Values estimated by a neural network for possibly hypothetical materials (not simulated directly)

ML-r2SCAN+rVV10 with HSE06 band edges run on orthorhombic Ba2ZnSb2 [No. 72], H at an interstitial site (H_i), at the chemical potential limit most favorable to the defect (remark: further charges may be stable) finished: defect formation energy at mid-gap = 1.30 eV
ML-r2SCAN+rVV10 run on rhombohedral Ba3Co3CuBi4 [No. 155] finished: modulus of rigidity = 23.1 GPa
ML-r2SCAN meta-GGA run on tetragonal BaAg2Pd2AuO7 [No. 123] finished: plasma energy = 2.38 eV
ML-r2SCAN+rVV10 with HSE06 band edges run on Fm-3m PbS(111) on Immm Li2PdO2(001) finished: valence band offset Ev(PbS) − Ev(Li2PdO2) = 1.43 eV
ML-HSE06 hybrid DFT run on triclinic VWS8 [No. 1] finished: estimated energy gap = 1.76 eV
ML-r2SCAN meta-GGA run on hexagonal AcIr3Fe2 [No. 191], (21-31)-oriented surface finished: vacuum work function = 3.90 eV
ML-r2SCAN meta-GGA run on WSeF6 [P-1], (1-11) surface finished: ionisation energy = 7.14 eV
ML-r2SCANh run on triclinic Dy3AuO6 [No. 2], neutral O-site vacancy (V_O), O-rich limit finished: E_form = 2.70 eV
ML-r2SCAN meta-GGA run on non-crystalline 31.7Nb2O5·62.1SnO2·6.2Sc2O3 (remark: a learned potential made the glass) finished: static dielectric constant ε0 = 17.8
ML-DD-r2SCANH with spin-orbit coupling run on Sr3YFeN4 [P21/c] finished: estimated energy gap = 1.86 eV
ML-HSE06 hybrid DFT run on non-crystalline Ge23As19Sb8Te17S33 (remark: a learned potential made the glass) finished: estimated bandgap without tail states = 1.80 eV
ML-r2SCAN meta-GGA run on trigonal BiPd2Se3 [No. 164], (10-12)-oriented surface finished: vacuum work function = 4.95 eV
ML-r2SCAN+rVV10 run on orthorhombic Al3CrS6 [No. 66], temperature: 300 finished: average LTC at 300 K excluding isotope scattering, from r2SCAN Boltzmann transport calculations = 10.0 W m⁻¹ K⁻¹
ML-HSE06 hybrid DFT run on K3GdF6 [P21/c] finished: estimated energy gap = 8.58 eV
ML-r2SCAN+U run on tetragonal FeScWO6 [No. 102] finished: conduction-band effective mass = 4.6 m_0
ML-r2SCAN and r2SCAN+rVV10 run on rhombohedral Sr2VF8 [No. 166] finished: static dielectric constant ε0 = 10.2
ML-r2SCAN+rVV10 run on triclinic CsKBa2As2S6 [No. 2] finished: hole effective mass = 3.7 m_0
ML-r2SCAN meta-GGA run on BaSeO4 [Cmce] (remark: without LO-TO splitting) finished: highest-frequency Γ mode without LO–TO splitting = 913 1/cm
ML-r2SCAN, quasi-harmonic to first order run on rhombohedral ordered Al0.8Ga1.2O3 [No. 146] finished: average linear CTE at 300 K (r2SCAN) = 5.7 ppm/K
ML-r2SCAN meta-GGA run on orthorhombic Na5TaO5 [No. 57], (100)-oriented surface, from the bulk band edges finished: ionisation energy = 3.68 eV
ML-r2SCAN+rVV10 run on Ag2O(111) (Pn-3m) covered by MgO2H2(0001) (P-3m1) (remark: this method failed a lab check) finished: work of interfacial separation = 0.61 J m⁻²
ML-GGA-PBEsol run on tetragonal PtSn5Se4 [No. 139] finished: estimated energy gap = 0.00 eV
ML-r2SCAN with hybrid band edges run on Zr0.6Y0.4O1.8/1L-MoSe2 heterojunction (remark: a learned potential made the glass; this method failed a lab check) finished: electron injection barrier = 2.25 eV
ML-r2SCAN meta-GGA run on Ca5LaMg5Co3Pt3 [P-31c] finished: plasma energy = 2.12 eV
ML-r2SCAN+rVV10 with HSE06 band edges run on Ti(10-10) (P63/mmc) on top of Al2TiO5(011) (Cmcm) (remark: this method failed a lab check) finished: Ec − EF at the interface = 0.53 eV
ML-r2SCAN meta-GGA run on trigonal ScZr2Sb2 [No. 164] finished: enthalpy of formation = -0.80 eV per atom
ML-r2SCAN meta-GGA run on monoclinic Ba3LiNp3Cr2O15 [No. 12] finished: hole effective mass = 11.6 m_0
ML-r2SCAN meta-GGA run on Y4Si2Tc3Pd7Au2 [Pm] finished: ρ(300 K) = 70 μΩ cm
ML-r2SCAN meta-GGA run on a-SiO2/(Sn,V)Ox/a-HfO2 (interlayer with Sn:V = 50:50 and 10.9×10¹⁴ cations cm⁻²) (remark: a learned potential made the glass; this method failed a lab check; the HfO2 is largely crystalline) finished: shift in threshold voltage = -0.144 V
ML-r2SCAN+rVV10 run on BL NbO2Cl (remark: this method failed a lab check) finished: interlayer separation energy = 0.257 J m⁻²
ML-r2SCAN+rVV10 run on non-crystalline As13Te49Se38 (remark: a learned potential made the glass) finished: ρ = 5.15 g/cm³
ML-r2SCAN meta-GGA run on hexagonal Dy2Co26Cu7Rh [No. 189] finished: plasma energy = 3.71 eV